Machine-learning estimates for possibly hypothetical materials

Task: estimate the ML-r²SCAN with HSE06 band edges result for S vacancy in C13H17N3OS in Cmmm (remark: further charges may be stable).
Answer: acceptor ionization energy (0/-) 3.34 eV

Q: What does ML-r2SCAN meta-GGA give for iron dissolved at low concentration in Ga in I4/mmm, No. 139?
A: The heat of solution ΔH_sol from the pure element is 0.42 eV.

Q: What does ML-r²SCAN+rVV10 give for single-layer α-In2Se3 (tetrahedral indium down) contacted by zirconium(0001)?
A: The work of adhesion W_adh for rigid separation is 5.83 J m⁻².

Task: estimate the ML-r2SCAN meta-GGA result for Y4GaN5 in Pmn21.
Answer: optical permittivity ε_opt 7.30

Q: What does ML-r²SCAN+U give for Ga2HfO5 in Fm-3m, No. 225 (remark: without LO-TO splitting)?
A: The maximum zone-center phonon frequency (no LO-TO splitting) is 800 cm-1.

Q: What does ML-r²SCAN and r²SCAN+rVV10 give for GeS in Pnma?
A: The optical permittivity ε_opt is 10.9.

Q: What does ML-r²SCAN+rVV10 give for CaHfSe3 in P63/mmc, No. 194?
A: The formation energy per atom is -1.66 eV atom⁻¹.

Q: What does ML-r2SCAN meta-GGA give for amorphous SiO2/HfO2 with an oxide layer of 75% La and 25% Al (remark: a learned potential made the glass; this method failed a lab check; the HfO2 is largely crystalline)?
A: The Vth shift is -0.507 V.

Task: estimate the ML-r2SCAN meta-GGA result for Li2MgGa in P4/nmm, No. 129.
Answer: modulus of rigidity 29.0 GPa

Q: What does ML-r²SCAN+rVV10 with HSE06 band edges give for I4/mmm MoSi2(001) on I-42d AgGaTe2(101) (remark: this method failed a lab check)?
A: The n-type Schottky barrier is 0.53 eV.

Task: estimate the ML-r²SCAN+rVV10 with HSE06 band edges result for the orthorhombic perovskite-structured calcium titanate (100)/antimony(0001) interface.
Answer: n-type Schottky barrier 0.65 eV

Task: estimate the ML-r2SCAN meta-GGA result for zinc oxide (10-10) covered by TaPd3.
Answer: specific interface energy γi 0.85 J m⁻²

Task: estimate the ML-r2SCAN meta-GGA result for ScPdCoAu in I-4m2, No. 119.
Answer: bulk modulus B 142 GPa

Q: What does ML-GW (G0W0@r²SCAN) give for Cs3IO5 in Cmcm, No. 63?
A: The predicted energy band gap is 5.16 eV.

Q: What does ML-r2SCAN meta-GGA give for Sc4GaGe in Pmma?
A: The bulk modulus B is 77 GPa.

Task: estimate the ML-r2SCAN meta-GGA result for Zr38TiSi7Sb16 in Pm.
Answer: modulus of rigidity 66 GPa